Machine-learning estimates, not calculations

monoclinic ZrO2 [P21/c], C_O-N_i pair
functional: ML-predicted HSE06
remark: shallow levels aren't counted
+1/-1 level below the conduction band minimum: 1.67 eV

monoclinic HfO2, In replacing a Hf atom paired with a P atom occupying a Hf site
functional: ML-predicted HSE06
binding energy (positive if they attract) (In_Hf(-1) + P_Hf(-3) → In_Hf–P_Hf(-4)): -0.31 eV

wurtzite ZnO [P63mc], Y at a site normally held by Zn immediately neighbouring the Si_Zn substitutional defect
functional: surrogate HSE06
complex binding energy with E_F at mid-gap: -0.87 eV

quartz-type GeO2, 0 state of N in interstitial configuration
functional: estimated r2SCAN
migration barrier: 1.34 eV